At the ML-r2SCAN meta-GGA level, manganese in nickel at 550 K shows a free energy change per solute atom on segregation from the bulk to grain boundaries of -0.21 eV.

According to ML-r2SCAN meta-GGA, antimony in copper at 400 K has a free energy change per solute atom on segregation from the bulk to grain boundaries of -0.75 eV.

According to ML-r2SCAN meta-GGA, yttrium in gold at 550 K has a free energy change per solute atom on segregation from the bulk to grain boundaries of -0.44 eV.

At the ML-r2SCAN meta-GGA level, oxygen in molybdenum at 650 K shows a free energy change per solute atom on segregation from the bulk to grain boundaries of -2.67 eV.

According to ML-r2SCAN meta-GGA, hydrogen in gold at 650 K has a free energy change per solute atom on segregation from the bulk to grain boundaries of -0.13 eV.

According to ML-r2SCAN meta-GGA, hydrogen in aluminum at 500 K has a free energy change per solute atom on segregation from the bulk to grain boundaries of -0.20 eV.

At the ML-r2SCAN meta-GGA level, hydrogen in aluminum at 550 K shows a free energy change per solute atom on segregation from the bulk to grain boundaries of -0.20 eV.

At the ML-r2SCAN meta-GGA level, molybdenum in iridium at 400 K shows a free energy change per solute atom on segregation from the bulk to grain boundaries of -0.17 eV.

At the ML-r2SCAN meta-GGA level, rhodium in copper at 500 K shows a free energy change per solute atom on segregation from the bulk to grain boundaries of -0.13 eV.

At the ML-r2SCAN meta-GGA level, cadmium in tantalum at 450 K shows a free energy change per solute atom on segregation from the bulk to grain boundaries of -0.43 eV.

According to ML-r2SCAN meta-GGA, palladium in aluminum at 750 K has a free energy change per solute atom on segregation from the bulk to grain boundaries of -0.37 eV.

At the ML-r2SCAN meta-GGA level, Sr in hcp Co at 600 K shows a free energy change per solute atom on segregation from the bulk to grain boundaries of -1.86 eV.

According to ML-r2SCAN meta-GGA, calcium in copper at 750 K has a free energy change per solute atom on segregation from the bulk to grain boundaries of -1.34 eV.

According to ML-r2SCAN meta-GGA, oxygen in tungsten at 800 K has a free energy change per solute atom on segregation from the bulk to grain boundaries of -3.13 eV.

At the ML-r2SCAN meta-GGA level, hafnium in tungsten at 700 K shows a free energy change per solute atom on segregation from the bulk to grain boundaries of -0.64 eV.

According to ML-r2SCAN meta-GGA, Sc in Ru at 900 K has a free energy change per solute atom on segregation from the bulk to grain boundaries of -0.53 eV.